# Learned estimates of DFT results

ML-r2SCAN+rVV10 run on monolayer SnSe on Pd(111) finished: W_ad (unrelaxed) = 1.95 J/m^2
ML-r²SCAN run on Zn2CaO3 in Cmc2_1, temperature: 300 finished: average LTC at room temperature excluding isotope scattering, from r2SCAN Boltzmann transport calculations = 9.4 W m⁻¹ K⁻¹
ML-r²SCAN run on Mn4HfSi2 in P4_2/mnm, (310) face finished: surface energy = 1.95 J/m^2
ML-r²SCAN run on glassy SiSrOx (Si:Sr = 88:12) (remark: a learned potential made the glass) finished: static dielectric constant ε_0 = 5.09
ML-r²SCAN run on MgGa2 in contact with ZnTe(110) finished: interfacial energy σ = 0.26 J/m^2
ML-r2SCAN+rVV10 run on VSrO3F in C2/c finished: E_f = -3.21 eV atom⁻¹
ML-r²SCAN run on GaRuZr in Pnma finished: shear elastic modulus = 41.6 GPa
ML-r2SCAN+rVV10 run on V2ZnO2F8 in P1 finished: predicted bandgap energy = 3.52 eV